Surrogate-model predictions

formula	theory	remark	work of separation [J/m^2]
Al(111) on IrO2(101) (rutile structure)	surrogate r2SCAN+rVV10	this method has passed no lab check, and failed one on pairs that react	4.22
cubic MgPd(111) deposited on cubic AuZn(111)	surrogate r2SCAN+rVV10	-	3.35
tetragonal MnO$_{2}$(100) deposited on cubic PbSe(100)	surrogate r2SCAN+rVV10	-	0.89
cubic Si(100) deposited on cubic GaP(111)A	surrogate r2SCAN+rVV10	-	1.65
Pnma Pt2Ge3(201) on Fd-3m MgCu2(100)	surrogate r2SCAN+rVV10	-	2.43
K(110) on a LaGaO$_{3}$(100) substrate	surrogate r2SCAN+rVV10	this method failed a lab check: a work of adhesion's change between two substrates	0.76
oP$_{10}$-CrB$_{4}$(101) deposited on tetragonal ThOSe(001)	surrogate r2SCAN+rVV10	this method failed a lab check: work of separation	1.06
hexagonal NbN(10$\bar{1}$1) deposited on cubic GeTe(111)	surrogate r2SCAN+rVV10	this method failed a lab check: work of separation	2.39
orthorhombic Nb$_{2}$C(100) deposited on orthorhombic Ca$_{2}$Sn(001)	surrogate r2SCAN+rVV10	this method failed a lab check: work of separation	1.95
cubic ScPt$_{3}$(100) deposited on cubic Ca(100)	surrogate r2SCAN+rVV10	-	3.43
Pm-3m ErMg(110) on I41/amd Sn(101)	surrogate r2SCAN+rVV10	-	2.14
cubic SrMg(111) deposited on rhombohedral B(10$\bar{1}$1)	surrogate r2SCAN+rVV10	this method failed a lab check: work of separation	2.82